Estimated by a model fitted to DFT

Im-3m Ta (111)/C2/m Nb6C5 (110) interface | estimated r2SCAN+rVV10 | work of separation (WoS) 5.4 J m⁻²
P6/mmm VB2 (10-12)/Fm-3m Al (100) interface | estimated r2SCAN+rVV10 | work of separation (WoS) 3.2 J m⁻²
R-3m As(0001) on R-3m PdCoO2(01-12) | estimated r2SCAN+rVV10 | work of separation (WoS) 0.8 J m⁻²
R-3m CdCN2(01-12) on R-3m GaGeTe(0001) | estimated r2SCAN+rVV10 | work of separation (WoS) 0.4 J m⁻²
Pm-3m TiRe (110)/Pnma NaMgF3 (001) interface | estimated r2SCAN+rVV10 (remark: this method failed a lab check: work of separation) | work of separation (WoS) 1 J m⁻²
Fm-3m TiC (100)/P-3m1 PtS2 (0001) interface | estimated r2SCAN+rVV10 (remark: this method failed a lab check: work of separation) | work of separation (WoS) 0.7 J m⁻²
R-3m RbHoS2 (11-20)/Fm-3m RaF2 (111) interface | estimated r2SCAN+rVV10 | work of separation (WoS) 0.8 J m⁻²
Im-3m W (100)/R-3m RbLaO2 (0001) interface | estimated r2SCAN+rVV10 (remark: this method failed a lab check: work of separation) | work of separation (WoS) 0.4 J m⁻²
Pm-3m YPd3 (111)/Pm-3m ThRh3 (100) interface | estimated r2SCAN+rVV10 | work of separation (WoS) 3.4 J m⁻²
Pm-3n V3Sn(111) on R-3m GaGeTe(0001) | estimated r2SCAN+rVV10 (remark: this method failed a lab check: work of separation) | work of separation (WoS) 1.7 J m⁻²
R-3m Ca2AsI (10-11)/R-3m Ca2PI (0001) interface | estimated r2SCAN+rVV10 | work of separation (WoS) 0.3 J m⁻²
Fd-3m Co3O4 (100)/I-42d AgGaS2 (101) interface | estimated r2SCAN+rVV10 | work of separation (WoS) 1.8 J m⁻²